Estimates, from a fitted model

# ML-estimated band gap E_g [eV]
NbO6SmSr2 | 3.86
NdMnAs₀.₉₂N₀.₀₈O [P4/nmm] | 0.94
Gd₀.₇NaPr₀.₃S₃ | 2.22
KGaTe₂ | 1.65
RbZn₂LaBr₂O₃ | 5.00
P₀.₉₈Ge₀.₀₂C | 1.88
NaMnAs0.6P0.4 | 0.93
Ba₂TaInSiO₈ | 4.30
Mn0.95Co0.05Te | 1.64
Mg₀.₀₈Ga₁.₉₂O₃ | 5.08
CsLiWO₄ | 5.15
BiK₂RbS₇ | 1.85
Ga₀.₄₅In₀.₅₅P | 1.89
FeGe₂Na₂S₆ | 1.96
Tb(InO2)3 | 3.18
WS₁.₂₈Cu₀.₇₂ | 1.11
Li₂CdSi₀.₃Ge₀.₇S₄ | 3.28
BaGa₆Mg₆O₁₆ | 4.88
ZnSn0.5Ge0.5P2 | 1.83
Bi2Te2.16Se0.84 | 0.24
AlS₂Br₄N | 2.92
K₆SnWO₈ | 3.67
Rb1.96Fe1.66Ti6.04O16 | 2.13
Cs₀.₉K₀.₁Ag₅Se₃ | 0.84
Ge₃MgRb₂Se₈ | 2.15
KLaSiS₄ | 3.86
TbSBr | 3.38
GdSbPt | 0.20
CsCeZnSe₃ | 2.41
MoB₂O₆ | 3.35
Rb₂LiPSe₄ [P1̄] | 2.39
EuZn0.2Cd0.8GeSe4 | 2.18